Properties predicted by machine learning

ML-r2SCAN run on BeFeAlO4 (I2_12_12_1), (110) facet finished: ionization potential (IP) = 5.72 eV
ML-HSE06 on a learned potential's paths run on Ba2Si (Fm-3m), Si hopping between interstitial positions, path: the easiest finished: activation barrier for hopping = 0.84 eV
ML-r2SCAN run on ScTi17Tl8C4N6 (Pm) finished: formation energy per atom = -0.94 eV atom⁻¹
ML-r2SCAN+D4 run on C2ONSF (Pca2_1) finished: estimated bandgap = 3.93 eV
ML-r2SCAN run on Ca2YCu6Si6 (Fmmm), (100) facet finished: surface energy per unit area = 1.39 J/m^2
ML-r2SCAN run on WB2 (P63/mmc), (10-10) surface finished: surface energy per unit area = 3.16 J/m^2
ML-r2SCAN run on Sr3Si6O12N2 (P-3), T = 300 K finished: lattice thermal conductivity κl in the absence of isotopic disorder = 2.20 W/mK
ML-r2SCAN run on NaRh5S8 (C2/m) finished: electron band mass = 1.25 m₀